Estimated by a model fitted to DFT

## ordered Hf0.5Zr0.5O2 [Pc], Zn–Mg complex (ZnHf–MgHf), an ordered alloy
ML-HSE06 hybrid DFT results
binding energy Eb for neutral pair from neutral constituents (energy cost of separating the pair): 1.47 eV

## wurtzite GaN [P63mc], vacancy–Y complex (VGa–YGa)
ML-predicted HSE06 hybrid DFT results
binding energy Eb for Fermi energy at the valence band edge (energy cost of separating the pair): 0.46 eV

## zincblende Si0.5Ge0.5, Na–C complex (Na_{i}–C_{i}), an ordered alloy
ML-HSE06 hybrid DFT results
binding energy Eb for neutral pair from neutral constituents (energy cost of separating the pair): 1.12 eV

## 4H-SiC, Sc–As complex (ScC–AsSi)
ML-HSE06 hybrid DFT results
binding energy Eb for As_{Si}[+1] + Sc_{C}[+1] → (As_{Si}-Sc_{C})[+2] (energy cost of separating the pair): 0.45 eV

## monoclinic HfO2 [P21/c], Na–O complex (Na_{i}–O_{Hf})
ML-HSE06 hybrid DFT results
binding energy Eb for O_{Hf}[0] + Na_{i}[+1] → (O_{Hf}-Na_{i})[+1] (energy cost of separating the pair): 1.05 eV

## Ge-I, Be–O complex (Be_{i}–O_{Ge})
surrogate HSE06 hybrid DFT results
binding energy Eb for Fermi energy at the conduction band edge (energy cost of separating the pair): 2.04 eV

## beta-Ga2O3 [C2/m], B on Ga's site next to Se on O's site
ML-HSE06 hybrid DFT results
binding energy Eb for Fermi energy at mid-gap (energy cost of separating the pair): 0.78 eV

## monoclinic ZrO2, Ta–As complex (TaZr–AsZr)
estimated HSE06 hybrid DFT results
binding energy Eb for As_{Zr}[+1] + Ta_{Zr}[+1] → (As_{Zr}-Ta_{Zr})[+2] (energy cost of separating the pair): 0.06 eV

## α-Al2O3 [R-3c], Cu–Co complex (Cu_{i}–Co_{i})
ML-estimated HSE06 hybrid DFT results
binding energy Eb for Co_{i}[-1] + Cu_{i}[-1] → (Co_{i}-Cu_{i})[-2] (energy cost of separating the pair): 0.81 eV

## wurtzite AlN [P63mc], As on N's site next to I on N's site
surrogate HSE06 hybrid DFT results
binding energy Eb for As_{N}[0] + I_{N}[+2] → (As_{N}-I_{N})[+2] (energy cost of separating the pair): 0.12 eV

## c-In2O3, In–Br complex (In_{i}–Br_{O})
surrogate HSE06 hybrid DFT results
binding energy Eb for Fermi level at the host's own trapped hole's level (energy cost of separating the pair): -1.4 eV

## h-BN, K–Al complex (K_{i}–Al_{B})
ML-HSE06 hybrid DFT results
binding energy Eb for Al_{B}[-2] + K_{i}[+1] → (Al_{B}-K_{i})[-1] (energy cost of separating the pair): 3.38 eV

## cubic InP [F-43m], Zn–Sc complex (ZnIn–ScIn)
ML-predicted HSE06 hybrid DFT results
binding energy Eb for Sc_{In}[0] + Zn_{In}[-1] → (Sc_{In}-Zn_{In})[-1] (energy cost of separating the pair): -0.01 eV

## quartz (SiO2) [P3221], Be–Cu complex (Be_{i}–Cu_{Si})
surrogate HSE06 hybrid DFT results
binding energy Eb for Cu_{Si}[-3] + Be_{i}[0] → (Cu_{Si}-Be_{i})[-3] (energy cost of separating the pair): 1.65 eV

## sinoite (Si2N2O), Cu–Ti complex (Cu_{i}–Ti_{Si})
estimated HSE06 hybrid DFT results
binding energy Eb for neutral pair from neutral constituents (energy cost of separating the pair): 2.13 eV

## hexagonal La2O3, Co–Zr complex (Co_{i}–Zr_{La})
ML-predicted HSE06 hybrid DFT results
binding energy Eb for Zr_{La}[0] + Co_{i}[-1] → (Zr_{La}-Co_{i})[-1] (energy cost of separating the pair): 0.69 eV

## diamond (C), vanadium in an interstitial position complexed with the vacancy
surrogate HSE06 hybrid DFT results
binding energy Eb for Fermi energy at the conduction band edge (energy cost of separating the pair): 7.22 eV

## molybdenite (MoS2) [P63/mmc], W–Ti complex (WMo–TiMo)
surrogate HSE06 hybrid DFT results
binding energy Eb for Ti_{Mo}[-1] + W_{Mo}[0] → (Ti_{Mo}-W_{Mo})[-1] (energy cost of separating the pair): -0.1 eV

## diamond cubic Si, Te–Pd complex (TeSi–PdSi)
surrogate HSE06 hybrid DFT results
binding energy Eb for Pd_{Si}[0] + Te_{Si}[+2] → (Pd_{Si}-Te_{Si})[+2] (energy cost of separating the pair): 0.85 eV

## InGaZnO4 [P2/m], O–Zr complex (O_{i}–Zr_{Ga}), an ordered alloy
estimated HSE06 hybrid DFT results
binding energy Eb for Zr_{Ga}[+1] + O_{i}[-2] → (Zr_{Ga}-O_{i})[-1] (energy cost of separating the pair): 1.56 eV

## β-Si3N4 [P63/m], vacancy of N next to interstitial Fe
estimated HSE06 hybrid DFT results
binding energy Eb for V_{N}[+1] + Fe_{i}[+2] → (V_{N}-Fe_{i})[+3] (energy cost of separating the pair): -0.13 eV

## 2H-WSe2, vacancy–Cu complex (VW–CuW)
ML-estimated HSE06 hybrid DFT results
binding energy Eb for neutral pair from neutral constituents (energy cost of separating the pair): 1.44 eV